Rough figures, taken from calculations and perturbed at random

We ran approximate HSE06 on a vacant O site in polar orthorhombic HfO2 and found that its 0/-1 charge-state transition energy above the VBM is 5.28 eV.